Approximate values from a learned model for possibly hypothetical materials (not first-principles results):

When a film of largely disordered MgAl on HfO2, interfacial oxygen 7 nm⁻² is calculated with ML-r2SCAN (remark: a learned potential made the glass; this method failed a lab check), the EWF is 3.34 eV.